Machine-learning estimates, not calculations

With ML-estimated r2SCAN+rVV10, we obtain for a rhombohedral Bi4Se3 (0001)/rhombohedral SbI3 (01-12) stack (remark: this method failed a lab check: work of separation) an ideal work of separation of 0.24 J m⁻².

Calculations on Fm-3m Au(111) on Fd-3m YRh2(100) with ML-estimated r2SCAN+rVV10 yield an ideal work of separation of 3.21 J m⁻².

With ML-estimated r2SCAN+rVV10, we obtain for a tetragonal InBi (102)/hexagonal CuAlO2 (11-20) stack (remark: this method failed a lab check: work of separation) an ideal work of separation of 0.61 J m⁻².

With ML-estimated r2SCAN+rVV10, we obtain for P-3m1 Sm2O2Se(01-11) on C2/m As2Te3(001) an ideal work of separation of 0.37 J m⁻².

With ML-estimated r2SCAN+rVV10, we obtain for a trigonal ZrTe2 (0001)/tetragonal WSi2 (110) stack an ideal work of separation of 0.93 J m⁻².

With ML-estimated r2SCAN+rVV10, we obtain for P21/m TaSe3(001) on P4/mmm CuAu(101) an ideal work of separation of 1.03 J m⁻².

With ML-estimated r2SCAN+rVV10, we obtain for P6422 TaSi2(0001) on P6/mmm TiB2(10-11) an ideal work of separation of 4.08 J m⁻².

Calculations on Fm-3m YB12(111) on F-43m CdTe(111)B with ML-estimated r2SCAN+rVV10 (remark: this method failed a lab check: work of separation) yield an ideal work of separation of 0.84 J m⁻².

Calculations on P63/mcm Ti5Si3(10-10) on Pbca HfO2(011) with ML-estimated r2SCAN+rVV10 (remark: this method failed a lab check: work of separation) yield an ideal work of separation of 2.37 J m⁻².

Calculations on a cubic LiTl (100)/cubic HoMg (100) stack with ML-estimated r2SCAN+rVV10 yield an ideal work of separation of 1.92 J m⁻².

With ML-estimated r2SCAN+rVV10, we obtain for a tetragonal TaNi2 (110)/hexagonal V2AlC (0001) stack an ideal work of separation of 5.14 J m⁻².

Calculations on a tetragonal CuInS2 (101)/rhombohedral RbLuO2 (10-14) stack with ML-estimated r2SCAN+rVV10 yield an ideal work of separation of 0.59 J m⁻².

Calculations on a tetragonal MoO2 (101)/cubic Rb2Se (111) stack with ML-estimated r2SCAN+rVV10 (remark: this method failed a lab check: work of separation) yield an ideal work of separation of 0.52 J m⁻².

Calculations on a tetragonal BaNb4O6 (001)/cubic Ag (111) stack with ML-estimated r2SCAN+rVV10 yield an ideal work of separation of 1.14 J m⁻².

With ML-estimated r2SCAN+rVV10, we obtain for a cubic Pt (100)/hexagonal YGa2 (10-11) stack an ideal work of separation of 4.54 J m⁻².

Calculations on a cubic YbHg (110)/cubic Pd (110) stack with ML-estimated r2SCAN+rVV10 yield an ideal work of separation of 3.51 J m⁻².

Calculations on a cubic DyNiSb (110)/orthorhombic LaGaO3 (100) stack with ML-estimated r2SCAN+rVV10 yield an ideal work of separation of 1.58 J m⁻².

With ML-estimated r2SCAN+rVV10, we obtain for Si-terminated CoSi (111) with a Pb (001) overlayer (remark: this method has passed no lab check, and failed one on pairs that react) an ideal work of separation of 1.89 J m⁻².

Calculations on a cubic CoSi2 (110)/cubic Ho2O3 (110) stack with ML-estimated r2SCAN+rVV10 (remark: this method failed a lab check: work of separation) yield an ideal work of separation of 1.7 J m⁻².

Calculations on a trigonal HfTe2 (0001)/monoclinic Ni3Sn4 (100) stack with ML-estimated r2SCAN+rVV10 yield an ideal work of separation of 1.09 J m⁻².

Calculations on Fm-3m LuS(100) on Fm-3m HfN(100) with ML-estimated r2SCAN+rVV10 yield an ideal work of separation of 1.08 J m⁻².

With ML-estimated r2SCAN+rVV10, we obtain for a cubic SrPd2 (100)/tetragonal Ga2AsP (001) [zincblende (100)] stack (remark: this method failed a lab check: work of separation) an ideal work of separation of 2.58 J m⁻².

With ML-estimated r2SCAN+rVV10, we obtain for a monoclinic Nb2O5 (001)/orthorhombic Ag2GeO3 (011) stack an ideal work of separation of 0.93 J m⁻².

With ML-estimated r2SCAN+rVV10, we obtain for a hexagonal GaN (11-20)/rhombohedral Ba3V2O8 (0001) stack an ideal work of separation of 0.69 J m⁻².